Machine-learning estimates, not calculations

Calculations on Sc(0001) on a TaSi2(10−11) (C40 type) substrate with estimated r2SCAN+rVV10 (remark: this method has passed no lab check, and failed one on pairs that react) yield a work of separation of 3.32 J/m². Calculations on the F-43m NbFeSb(110)/Cmcm CaPtO3(110) interface with estimated r2SCAN+rVV10 yield a work of separation of 3.43 J/m². With estimated r2SCAN+rVV10, we obtain for the Cmce Ga(100)/P4/mmm TiAl(001) interface a work of separation of 4.14 J/m². With estimated r2SCAN+rVV10, we obtain for the C2/m Pt3Si(10-1)/P6_3/mcm Hf5Si3(10-10) interface a work of separation of 5.16 J/m². With estimated r2SCAN+rVV10, we obtain for Pmmn RuB2(110) on P21/c SrNb2O6(010) (remark: this method failed a lab check: work of separation) a work of separation of 1.74 J/m². Calculations on R-3m BaSiF6(10-10) on Fm-3m ScN(100) with estimated r2SCAN+rVV10 yield a work of separation of 0.51 J/m². With estimated r2SCAN+rVV10, we obtain for F-43m AlAs(110) on P43212 Cu2S(101) a work of separation of 0.88 J/m². With estimated r2SCAN+rVV10, we obtain for the R-3m Y2C(0001)/Pmn2_1 Cu2HgSiS4(010) interface (remark: this method failed a lab check: work of separation) a work of separation of 2.57 J/m².